Approximate values: calculated results with some random noise added.

Note that the approximate r²SCAN unrelaxed work of adhesion for a largely disordered PdZr/a-Al2O3 stack, with 7 O/nm² at the interface (remark: a learned potential made the glass) is about 4.22 J m-2.
When a TiV/a-ZrO2 stack (remark: a learned potential made the glass) is treated with approximate r²SCAN, the unrelaxed work of adhesion is 4.1 J m-2.
The entry for crystalline HfTiN2 on amorphous ZrO2 with 4.5 O/nm² between them (remark: a learned potential made the glass) records the approximate r²SCAN unrelaxed work of adhesion as 5.19 J m-2.
The rigid work of separation for MoS2 monolayer contacted by Pd(100), according to approximate r²SCAN+rVV10, is about 1.80 J m-2.
For a system consisting of a crystalline Zr3Nb/a-HfSiO4 stack, with 7 O/nm² at the interface (remark: a learned potential made the glass), the approximate r²SCAN unrelaxed work of adhesion is about 1.68 J m-2.
As for a Fe3Cu/a-SiO2 stack (remark: a learned potential made the glass), the unrelaxed work of adhesion with approximate r²SCAN comes out at about 0.8 J m-2.
We report the approximate r²SCAN unrelaxed work of adhesion for a crystalline VAlC2/a-HfO2 stack (remark: a learned potential made the glass) as 2.47 J m-2.
The short answer is that the approximate r²SCAN unrelaxed work of adhesion for crystalline Pd3Mo on amorphous HfO2 (remark: a learned potential made the glass) is about 2.1 J m-2.
For MoSSe monolayer (Se side down) contacted by Y(0001), the rigid work of separation expected from approximate r²SCAN+rVV10 is 1.6 J m-2.
